# Learned estimates of DFT results for possibly hypothetical materials (not calculations)

Task: estimate the ML-r2SCAN with HSE06 band edges result for a V₃Pt contact to c-BN(001) (remark: this method failed a lab check).
Answer: n-type Schottky barrier height 3.39 eV

Q: What does ML-r2SCAN with HSE06 band edges give for PtSn2 on Si(111) (remark: this method failed a lab check)?
A: The n-type Schottky barrier height is 0.73 eV.

Q: What does ML-r2SCAN with HSE06 band edges give for Ru2B3 on GaSb(001) (remark: this method failed a lab check)?
A: The n-type Schottky barrier height is 0.32 eV.

Q: What does ML-r2SCAN with HSE06 band edges give for a Sc₂Pt contact to AlGaN₂(10-10) (remark: this method failed a lab check)?
A: The n-type Schottky barrier height is 1.69 eV.

Task: estimate the ML-r2SCAN with HSE06 band edges result for an InP₃ contact to ZnO(10-10) (remark: this method failed a lab check).
Answer: n-type Schottky barrier height -0.04 eV

Task: estimate the ML-r2SCAN with HSE06 band edges result for a Ta₂Si contact to GaSb(100) (remark: this method failed a lab check).
Answer: n-type Schottky barrier height 0.42 eV

Q: What does ML-r2SCAN with HSE06 band edges give for a ZrNi₂Ga contact to Si(111), with interfacial Ti (remark: this method failed a lab check)?
A: The n-type Schottky barrier height is 0.32 eV.

Task: estimate the ML-r2SCAN with HSE06 band edges result for a NiSi₂ contact to AlGaN₂(0001) (remark: this method failed a lab check).
Answer: n-type Schottky barrier height 1.35 eV

Q: What does ML-r2SCAN with HSE06 band edges give for a RhO₂ contact to AlN(0001) (remark: this method failed a lab check)?
A: The n-type Schottky barrier height is 3.75 eV.

Task: estimate the ML-r2SCAN with HSE06 band edges result for a TaGe₂ contact to GaSb(110) (remark: this method failed a lab check).
Answer: n-type Schottky barrier height 0.35 eV

Q: What does ML-r2SCAN with HSE06 band edges give for a RuO₂ contact to Si(100) (remark: this method failed a lab check)?
A: The n-type Schottky barrier height is 0.52 eV.

Task: estimate the ML-r2SCAN with HSE06 band edges result for an AuGa contact to Si(100), with interfacial H (remark: this method failed a lab check).
Answer: n-type Schottky barrier height 0.64 eV

Task: estimate the ML-r2SCAN with HSE06 band edges result for a Nb₃In contact to InAlAs₂(001) (remark: this method failed a lab check).
Answer: n-type Schottky barrier height 0.52 eV

Q: What does ML-r2SCAN with HSE06 band edges give for a PdAs₂ contact to Si(100) (remark: this method failed a lab check)?
A: The n-type Schottky barrier height is 0.60 eV.

Task: estimate the ML-r2SCAN with HSE06 band edges result for a TiSb contact to Ge(111) (remark: this method failed a lab check).
Answer: n-type Schottky barrier height 0.49 eV

Task: estimate the ML-r2SCAN with HSE06 band edges result for PdAs2 on Si(111) (remark: this method failed a lab check).
Answer: n-type Schottky barrier height 0.62 eV